Calculated results with some random noise added

β-Ga2O3, fluorine in place of one oxygen atom paired with a fluorine atom occupying an oxygen site
functional: approximate HSE06
binding energy for all-neutral constituents: -0.43 eV

HfZrO4 (Pc), nearest-neighbor pair of Y in place of one Zr atom and F replacing an O atom, an ordered alloy
functional: approximate HSE06
binding energy (positive if they attract) (F_O(+1) + Y_Zr(0) → F_O–Y_Zr(+1)): 0.39 eV

monoclinic ZrO2 (P21/c), Ti replacing a Zr atom next to an extra, interstitial O atom
functional: approximate HSE06
remark: the host may rearrange around Ti_Zr(+2)
complex binding energy with E_F at the host's own trapped hole's level: 0.02 eV